Estimated by a model fitted to DFT

[estimated r2SCAN+rVV10] Fe(110) on ZrO2(101) (tetragonal zirconia structure) (remark: this method failed a lab check: a work of adhesion's change between two substrates): work of interfacial separation per unit area = 1.8 J/m2
[estimated r2SCAN+rVV10] Ta₄AlC₃(0001) (P6₃/mmc)/niobium gallium carbide (0001) (P6₃/mmc) junction: interface separation energy = 6 J/m2
[estimated r2SCAN+rVV10] I41/amd Sn(101) on Fm-3m YH2(111): interface separation energy = 1.4 J/m2
[estimated r2SCAN+rVV10] tantalum(110) (Im3̄m)/potassium iodide (100) (Fm3̄m) junction (remark: this method failed a lab check: work of separation): interface separation energy = 0.4 J/m2
[estimated r2SCAN+rVV10] YZn(111) (Pm3̄m)/titanium aluminide (101) (P4/mmm) junction: interface separation energy = 2.8 J/m2
[estimated r2SCAN+rVV10] NdZn(110) (Pm3̄m)/copper gallium telluride (110) (I4̄2d) junction (remark: this method failed a lab check: work of separation): interface separation energy = 1.6 J/m2
[estimated r2SCAN+rVV10] lutetium(0001) (P6₃/mmc)/dysprosium(0001) (P6₃/mmc) junction: interface separation energy = 2.4 J/m2
[estimated r2SCAN+rVV10] P-3m1 Co2AlSi2(11-20) on P21/c Pt5Se4(001): interface separation energy = 2.3 J/m2
[estimated r2SCAN+rVV10] PtSn₂(111) (Fm3̄m)/diplatinum silicide (101) (I4/mmm) junction: interface separation energy = 1.8 J/m2
[estimated r2SCAN+rVV10] Pd₃S(111) (Cmcm)/niobium nitride (101̄1) (P6̄m2) junction: interface separation energy = 3.7 J/m2
[estimated r2SCAN+rVV10] cesium hexachloroplumbate(IV) (100) (Fm3̄m)/calcium pyrotantalate (100) (Fd3̄m) junction: interface separation energy = 0.7 J/m2
[estimated r2SCAN+rVV10] copper(II) sulfide (0001) (P6₃/mmc)/Ba₃P₄(110) (Fdd2) junction (remark: this method failed a lab check: work of separation): interface separation energy = 1.2 J/m2